Surrogate-model predictions

cubic SiC (F-43m, #216), Mg_i diffusion, 3C, q=+2 by ML-estimated DFT-HSE06 => migration barrier 2.57 eV
beta-Ga2O3 (C2/m), Be on Ga's site next to W on Ga's site by estimated DFT-HSE06 (remark: shallow levels aren't counted) => (−/0) thermodynamic transition level above the valence band edge 3.97 eV
2H-MoS2, complex of B substituting for Mo and Be substituting for Mo by estimated DFT-HSE06 => E_bind (positive if bound) for E_F = E_v + E_g/2 0.2 eV
monoclinic ordered Hf0.5Zr0.5O2 (Pc, #7), complex of K substituting for Hf and the Zr vacancy, ordered alloy by surrogate DFT-HSE06 (remark: shallow levels aren't counted) => (3−/2−) thermodynamic transition level above the valence band edge 1.98 eV
corundum (Al2O3), complex of N substituting for O and Ni substituting for Al by ML-estimated DFT-HSE06 => E_bind (positive if bound) for N_O⁻ + Ni_Al³⁻ → (N_O-Ni_Al)⁴⁻ -0.99 eV
cubic Sc2O3 (Ia-3), Br on O's site next to Zn on Sc's site by ML-predicted DFT-HSE06 (remark: shallow levels aren't counted) => (+/2+) thermodynamic transition level above the valence band edge 0.79 eV
InGaZnO4 (P2/m), Sb on In's site next to Y on Ga's site, an ordered alloy by ML-estimated DFT-HSE06 => E_bind (positive if bound) for Sb_In²⁺ + Y_Ga⁰ → (Sb_In-Y_Ga)²⁺ 0.08 eV
cubic C (Fd-3m, #227), complex of a Cr interstitial defect and a Ni interstitial defect by estimated DFT-HSE06 => E_bind (positive if bound) for Cr_i⁰ + Ni_i⁻ → (Cr_i-Ni_i)⁻ 2.63 eV